Properties predicted by machine learning.

formula  functional  remark  formation energy relative to the pure elements [eV per atom]
Ni74Mg22Ta4 metallic glass  ML-r2SCAN meta-GGA  a learned potential made the glass  -0.04
a-B0.61Ca0.32Al0.07O0.68N0.44  ML-r2SCAN+rVV10  a learned potential made the glass  -2.18
amorphous Ag15Ga20Sb65  ML-r2SCAN+rVV10  a learned potential made the glass  0.11
a-Se41Te39Zn12Ga8  ML-r2SCAN+rVV10  a learned potential made the glass  -0.21
amorphous C71H29 at 1.807 g/cm³  ML-r2SCAN+rVV10  a learned potential made the glass  0.26
amorphous Nb79Al21 oxide  ML-r2SCAN+rVV10  a learned potential made the glass  -2.90
a-SnO2-GeO2-ZnO (molar ratio 67:18:15)  ML-r2SCAN+rVV10  a learned potential made the glass  -1.71
amorphous Hf67Fe25Si8 oxide  ML-r2SCAN+rVV10  a learned potential made the glass  -3.33
a-Ca64Ge22Se14  ML-r2SCAN+rVV10  a learned potential made the glass  -0.70
a-Si0.63Ca0.32Y0.05O1.42N0.16  ML-r2SCAN+rVV10  a learned potential made the glass  -2.97
Fe67B14W10Co9 metallic glass  ML-r2SCAN meta-GGA  a learned potential made the glass  0.13
a-Nb2O5-Ta2O5 (48 mol% Ta2O5, balance Nb2O5)  ML-r2SCAN+rVV10  a learned potential made the glass  -2.92
a-Te69S18Ge13  ML-r2SCAN+rVV10  a learned potential made the glass  0.03
amorphous W77Zr16Ta7  ML-r2SCAN meta-GGA  a learned potential made the glass  0.36
a-TiO2-SnO2-Ga2O3-SiO2 (molar ratio 36.3:36.3:17:10.5)  ML-r2SCAN+rVV10  a learned potential made the glass  -2.41
amorphous Hf54Mg46 oxide  ML-r2SCAN+rVV10  a learned potential made the glass  -3.44
a-Se74As20In6  ML-r2SCAN+rVV10  a learned potential made the glass  -0.05
amorphous Si88Hf12 oxynitride with 33% N  ML-r2SCAN+rVV10  a learned potential made the glass  -2.32
a-C58B42 (3.013 g/cm3)  ML-r2SCAN+rVV10  a learned potential made the glass  0.48
a-Si89W11 (1.964 g/cm3)  ML-r2SCAN+rVV10  a learned potential made the glass  0.35
Ni56Ca21Ta12Nb11 metallic glass  ML-r2SCAN meta-GGA  a learned potential made the glass  -0.01
a-Si39H35Pd26 (2.331 g/cm3)  ML-r2SCAN+rVV10  a learned potential made the glass  -0.05
a-SiO2-Ga2O3-GeO2 (molar ratio 73.3:16.3:10.5)  ML-r2SCAN+rVV10  a learned potential made the glass  -2.57
Ga55Zn45 metallic glass  ML-r2SCAN+rVV10  a learned potential made the glass  0.05
a-Al2O3-HfO2-SiO2-Sc2O3 (molar ratio 41.6:40.9:13.1:4.4)  ML-r2SCAN+rVV10  a learned potential made the glass  -3.39
Ni42Co26Fe18B14 metallic glass  ML-r2SCAN meta-GGA  a learned potential made the glass  0.02
a-Te83Ge9S8  ML-r2SCAN+rVV10  a learned potential made the glass  0.08
a-HfO2-La2O3-ZrO2 (molar ratio 73.8:19:7.1)  ML-r2SCAN+rVV10  a learned potential made the glass  -3.77
a-Y2O3-Al2O3-Nb2O5-La2O3 (molar ratio 39:35:18:8)  ML-r2SCAN+rVV10  a learned potential made the glass  -3.47
amorphous Sn40Ge6Ba48Se6  ML-r2SCAN+rVV10  a learned potential made the glass  -0.71
a-Se63As23Ge7In7  ML-r2SCAN+rVV10  a learned potential made the glass  -0.15
amorphous Y2O3-doped Ga2O3 (4 mol% Y2O3)  ML-r2SCAN+rVV10  a learned potential made the glass  -2.08